Calculated results with some random noise added

m-HfO2, nearest-neighbour configuration of W on the Hf sublattice and the Lu-on-Hf substitution
functional: approximate HSE06
+1/0 thermodynamic level below the CBM: 2.69 eV

wurtzite GaN, 1NN complex of Mn at a site normally held by Ga with the In-on-Ga substitution
functional: approximate HSE06
+2/+1 transition level relative to the CBM (downward): 2.29 eV

monoclinic ZrO2 (P21/c), complex of Mg in place of one Zr atom and a Mg atom occupying a Zr site
functional: approximate HSE06
remark: the host may rearrange around Mg_Zr–Mg_Zr(0); the host may rearrange around Mg_Zr–Mg_Zr(-1)
ε(0/-1) measured down from the conduction band edge: 3.91 eV

4H-SiC (P63mc), Cl_C substitution paired with Ti at a Si site
functional: approximate HSE06
0/-1 level below the conduction band minimum: 0.43 eV

silicon, manganese atom at an interstitial site
functional: approximate HSE06
transition level below conduction band (+1/0): -0.23 eV

zinc-blende GaAs (F-43m), Si_Ga-V_As pair
functional: approximate HSE06
remark: Si_Ga–v_As can rearrange into a lower defect
CBM-referenced depth of ε(+2/0): 0.46 eV

β-Ga2O3, Hf atom occupying a Ga site paired with a missing O atom
functional: approximate HSE06
remark: at or just beyond a band edge in HSE06
CBM-referenced depth of ε(+1/0): -0.23 eV

cuprite Cu2O, vacant Cu site and the Cu monovacancy on neighbouring sites
functional: approximate HSE06
remark: the host may rearrange around v_Cu–v_Cu(-1)
transition level below conduction band (0/-1): 1.72 eV